## InGa3N4 [Cm], Ir on Ga's site
an ML model of the study of a defect (r2SCAN, against HSE06's band edges) results
remark: further charges may be stable
energy of formation of the defect with the Fermi energy at the gap centre, in the growth limit that favours it: 4.68 eV

## BP(001)–SrGe interface
ML-r2SCAN with HSE06 band edges results
remark: this method failed a lab check
n-type barrier height: 0.97 eV

## lutetium ruthenium oxide (LuRuO4) [P21/c, No. 14], (11-1)-oriented surface
ML-DFT (r2SCAN) results
surface energy: 1.18 J m⁻²

## Pt3Sn(111) on LiCl(001) (rock salt structure)
ML-r2SCAN+rVV10 with HSE06 band edges results
n-type barrier height: 4.60 eV